# Neural-network predictions for known or invented materials (not calculations)

We ran ML-r2SCAN on the (0001) rhombohedral Co2MgBi surface in R-3m and found that its adsorption energy of H by r2SCAN is -0.24 eV.
We ran ML-RPBE on the (10-14) rhombohedral Y2Mn3Fe surface in R-3m and found that its adsorption energy of OH by RPBE is -1.87 eV.
When the (31-1) surface of Th2Nb2C3 in C2/m is calculated with ML-BEEF-vdW, on RPBE's structures, the adsorption energy of CO by BEEF-vdW is -2.39 eV.
We ran ML-RPBE on the (0 1 0) monoclinic CaTa5C5 surface in C2/m and found that its adsorption energy of CH3 by RPBE is 0.29 eV.
When the (1 0 1) orthorhombic LuPtGa surface in Pnma is calculated with ML-RPBE, the adsorption energy of CO by RPBE is -1.08 eV.
When the (10-14) rhombohedral Ni2As3 surface in R-3m is calculated with ML-RPBE, the adsorption energy of OH by RPBE is 0.39 eV.
When the (100) surface of Ca2YHf6N7 in Pm is calculated with ML-RPBE, the adsorption energy of N by RPBE is -1.19 eV.
We ran ML-RPBE on the (1 0 1) tetragonal Y3Ru2Cd surface in P4/mmm and found that its adsorption energy of CO by RPBE is -2.41 eV.
When the (1 1 2) tetragonal TcAu2Tl5 surface in P4/nmm is calculated with ML-r2SCAN, the adsorption energy of H by r2SCAN is -0.30 eV.
When the (1 1 0) cubic Pa2Co6B surface in Fm-3m is calculated with an ML model of the study of adsorption in HSE06 (starting from r2SCAN's structures), the adsorption energy of O by HSE06 is -1.68 eV.
We ran an ML model of the study of adsorption in HSE06 (starting from r2SCAN's structures) on the (0001) hexagonal CuCo2IrTe6 surface in P-6m2 and found that its adsorption energy of CH3 by HSE06 is 0.83 eV.
When the (1 0 0) kesterite Ag2CdSnS4 surface is calculated with an ML model of the study of adsorption in HSE06+D4 (starting from r2SCAN+rVV10's structures), the adsorption energy of O by HSE06+D4 is 1.75 eV.
We ran ML-r2SCAN on the (2 3 1) tetragonal La5RuTe4 surface in I4/m and found that its adsorption energy of CO by r2SCAN is -1.98 eV.
When the (3 1 -1) monoclinic Ba3Ca2As4 surface in C2/m is calculated with ML-RPBE, the adsorption energy of O by RPBE is -0.60 eV.
When the (0001) hexagonal Ga surface in P63/mmc is calculated with ML-RPBE, the adsorption energy of S by RPBE is -0.39 eV.
We ran an ML model of the study of adsorption in HSE06 (starting from r2SCAN+rVV10's structures) on the (1 2 1) tetragonal V12SnGe2Se24 surface in P4/m and found that its adsorption energy of O by HSE06 is 0.28 eV.
When the (1 1 0) tetragonal Pd3Se surface in I-4 is calculated with ML-RPBE, the adsorption energy of H by RPBE is -0.08 eV.
We ran ML-RPBE on the (110) surface of Al4AuGa in C2/m and found that its adsorption energy of N by RPBE is -0.71 eV.
We ran an ML model of the study of adsorption in HSE06 (starting from r2SCAN's structures) on the (10-10) hexagonal Ge2AlN surface in P63/mmc and found that its adsorption energy of H by HSE06 is -0.43 eV.
We ran ML-RPBE on the (100) surface of Sr12Mg2ZrAs8Se4 in P2 and found that its adsorption energy of N by RPBE is 0.95 eV.
When the (0 1 1) orthorhombic Sn3Bi surface in Pnma is calculated with ML-RPBE, the adsorption energy of H by RPBE is 0.34 eV.
We ran an ML model of the study of adsorption in HSE06 (starting from r2SCAN's structures) on the (10-11) trigonal Au2AlO2 surface in P-3m1 and found that its adsorption energy of CO by HSE06 is -0.85 eV.
We ran ML-r2SCAN on the (3 1 1) cubic Y8CrNi2Bi7Au6 surface in F-43m and found that its adsorption energy of H by r2SCAN is -0.67 eV.
When the (10-10) hexagonal Y2InS surface in P63/mmc is calculated with ML-RPBE, the adsorption energy of N by RPBE is -1.05 eV.